Pt2RhSi (space group C2/m) / ML-r2SCAN / ħω_p: 3.9 eV